These calculated values have been blurred a little, so none is exact

approximate HSE06 predicts that a Ca_Ga substitution paired with an oxygen vacancy in β-Ga2O3 has a E(+1/-1) − E_VBM of 3.42 eV.
approximate HSE06 gives Si on La's site next to interstitial H in hexagonal La2O3 a ε(0/-2) above the valence band maximum of 4.62 eV.
approximate HSE06 gives Si at a site normally held by Ge paired with a vacancy left by a missing O atom at nearest-neighbour distance in hexagonal GeO2 (remark: Si_Ge–v_O(+2) may not be converged) a +2/0 level, VBM-referenced of 3.31 eV.
approximate HSE06 predicts that Si substituting for B in hexagonal BN has a +1/0 charge-state transition energy above the VBM of 2.9 eV.